Estimates for ideal, clean interfaces

Within estimated r2SCAN+rVV10, Pnma NiGe(011) on Pnma GdScO3(110) (remark: this method failed a lab check: work of separation) is found to have a work of interfacial separation of 1.1 J/m2.